Estimates, from a fitted model

ML-estimated volume per atom [Å³]:
Co2CdC8O8 | 16.68
BaZn0.3Mg0.7F4 | 14.29
AsPb | 25.8
KGaBr4 | 34.3
Zr16H10Cu3O7S3 | 12.46
YBrO | 20.2
Er2CO2N2 | 13.64
La2Fe3K9As7 | 30.0
Sr5Ho8Zn4O21 (space group I4/m) | 13.39
LaGdPt | 26.9
BaRb2C6SO4 (space group Pbcm) | 17.28
In2SiPbO7 (space group P-1) | 12.48
VSnGa | 17.99
Dy4W4O11 | 12.49
GeO13P4Rb2 | 14.46
K5Si2S7 | 27.3
C7OClF4 | 13.10
Ga4H3P3O15 | 10.62
K2LiGdCl6 | 26.5
Sm6CoH14O2F4 | 10.60
PdH4C4O2Cl2 | 13.37
GdRuC2BrO13 | 17.02
Y3Ge2BrO8 | 14.44
C16H22Y4F2N1.9Na0.1Pb | 10.74